orthorhombic NaBe$_{6}$InTe$_{8}$ (No. 44), (010) surface by ML-r²SCAN+rVV10 => E$_{vac}$ − E$_{VBM}$ 5.1 eV
tetragonal Rb$_{3}$Au$_{2}$Br (No. 123), (110) surface by ML-r²SCAN => E$_{vac}$ − E$_{VBM}$ 3.9 eV
orthorhombic Ba$_{2}$CdAs$_{2}$ (No. 36), (130) surface by ML-r²SCAN => E$_{vac}$ − E$_{VBM}$ 3.1 eV
tetragonal PbPdS$_{4}$ (No. 82), (100) surface by ML-r²SCAN+rVV10 => E$_{vac}$ − E$_{VBM}$ 5.2 eV
Cs2Mg5B4N8 (C2/c), (10-1) surface by ML-r²SCAN => E$_{vac}$ − E$_{VBM}$ 3.1 eV
tetragonal SrCuTeF (No. 129), (102) surface by ML-r²SCAN => E$_{vac}$ − E$_{VBM}$ 3.5 eV
orthorhombic TlReO$_{4}$(CO$_{3}$) (No. 45), (010) surface by ML-r²SCAN+rVV10 => E$_{vac}$ − E$_{VBM}$ 8.2 eV
cubic Y$_{3}$SbS$_{3}$ (No. 214), (211) surface by ML-r²SCAN => E$_{vac}$ − E$_{VBM}$ 4.4 eV
LiTa3O8 (P21/c), (001) surface by ML-r²SCAN => E$_{vac}$ − E$_{VBM}$ 8.7 eV
Sr2Al2SnO7 (P-421m), (201) surface by ML-r²SCAN => E$_{vac}$ − E$_{VBM}$ 5.7 eV
rhombohedral CsMgAsO$_{4}$ (No. 148), (11-20) surface by ML-r²SCAN => E$_{vac}$ − E$_{VBM}$ 6.2 eV
rhombohedral Sb$_{2}$Cl$_{3}$F$_{3}$ (No. 155), (0001) surface by ML-r²SCAN => E$_{vac}$ − E$_{VBM}$ 7.5 eV